Machine-learning estimates for possibly hypothetical materials.

According to ML-r2SCAN+U, Bi<sub>2</sub>Ni<sub>2</sub>O<sub>5</sub> in C2/m (at T = 300 K) has a volumetric heat capacity at constant volume of 2.56 MJ/(m³ K).
According to ML-r2SCAN+U, low-temperature tetragonal (LTT) Nd<sub>2</sub>NiO<sub>4</sub> (at T = 300 K) has a volumetric heat capacity at constant volume of 2.61 MJ/(m³ K).
At the ML-r2SCAN+U level, RbSmCoWO<sub>6</sub> in P2<sub>1</sub> (at T = 300 K) shows a volumetric heat capacity at constant volume of 2.50 MJ/(m³ K).
At the ML-r2SCAN meta-GGA level, RbNaGdSbO<sub>5</sub> in P4/nmm (at T = 300 K) shows a volumetric heat capacity at constant volume of 2.20 MJ/(m³ K).
At the ML-r2SCAN+U level, NiCo(WO3)2 in C2 (at 300 K) shows a volumetric heat capacity at constant volume of 2.82 MJ/(m³ K).
According to ML-r2SCAN+U, Zn<sub>2</sub>MnTaO<sub>6</sub> in P1 (at T = 300 K) has a volumetric heat capacity at constant volume of 3.01 MJ/(m³ K).
According to ML-r2SCAN+U, Sc(PO<sub>4</sub>)Mg in C2/c (at T = 300 K) has a volumetric heat capacity at constant volume of 2.40 MJ/(m³ K).
At the ML-r2SCAN+rVV10 level, Ba<sub>2</sub>CaGa<sub>2</sub>P<sub>4</sub> in C2/m (at T = 300 K) shows a volumetric heat capacity at constant volume of 1.55 MJ/(m³ K).
At the ML-r2SCAN+rVV10 level, K3Ho2Br9 in R-3c (at 300 K) shows a volumetric heat capacity at constant volume of 1.22 MJ/(m³ K).
According to ML-r2SCAN meta-GGA, K3Am(CO3)3 in Ama2 (at 300 K) has a volumetric heat capacity at constant volume of 1.96 MJ/(m³ K).
At the ML-r2SCAN meta-GGA level, SmSiF<sub>7</sub> in P2<sub>1</sub> (at T = 300 K) shows a volumetric heat capacity at constant volume of 2.45 MJ/(m³ K).
At the ML-r2SCAN meta-GGA level, Sr2ScAlS5 in Cmc21, orthorhombic (temp. 300 K) shows a volumetric heat capacity at constant volume of 1.63 MJ/(m³ K).
At the ML-r2SCAN+rVV10 level, ordered Ba<sub>0.4</sub>Sr<sub>0.2</sub>Ca<sub>0.4</sub>Te in P2<sub>1</sub>/c (at T = 300 K) shows a volumetric heat capacity at constant volume of 1.09 MJ/(m³ K).
According to ML-r2SCAN+rVV10, Gd<sub>7</sub>CoCl<sub>12</sub> in P1 (at T = 300 K) has a volumetric heat capacity at constant volume of 1.47 MJ/(m³ K).
According to ML-r2SCAN meta-GGA, Cd4Hg2H9I3 in P3m1 (at 300 K) has a volumetric heat capacity at constant volume of 1.37 MJ/(m³ K).
At the ML-r2SCAN meta-GGA level, Cd<sub>2</sub>Bi<sub>2</sub>O<sub>5</sub> in P2<sub>1</sub>/m (at T = 300 K) shows a volumetric heat capacity at constant volume of 2.13 MJ/(m³ K).
At the ML-r2SCAN meta-GGA level, Te<sub>3</sub>GeO<sub>8</sub> in R-3m (at T = 300 K) shows a volumetric heat capacity at constant volume of 2.24 MJ/(m³ K).
At the ML-r2SCAN+rVV10 level, NaCdAlTe<sub>3</sub> in Cm (at T = 300 K) shows a volumetric heat capacity at constant volume of 1.17 MJ/(m³ K).
According to ML-r2SCAN meta-GGA, LaLuO<sub>2</sub>(CN<sub>2</sub>) in P3m1 (at T = 300 K) has a volumetric heat capacity at constant volume of 2.05 MJ/(m³ K).
According to ML-r2SCAN meta-GGA, Sr3BeGe2N4O2 in I-4m2 (at 300 K) has a volumetric heat capacity at constant volume of 2.34 MJ/(m³ K).
At the ML-r2SCAN meta-GGA level, Li3YB2N4 in P-3m1 (at 300 K) shows a volumetric heat capacity at constant volume of 2.49 MJ/(m³ K).
According to ML-r2SCAN meta-GGA, Ba<sub>3</sub>SrHf<sub>4</sub>O<sub>11</sub> in C2 (at T = 300 K) has a volumetric heat capacity at constant volume of 2.37 MJ/(m³ K).
According to ML-r2SCAN meta-GGA, LiSrS<sub>4</sub> in P2/c (at T = 300 K) has a volumetric heat capacity at constant volume of 1.67 MJ/(m³ K).
At the ML-r2SCAN meta-GGA level, CaB<sub>12</sub>H<sub>12</sub> in C2/c (at T = 300 K) shows a volumetric heat capacity at constant volume of 1.72 MJ/(m³ K).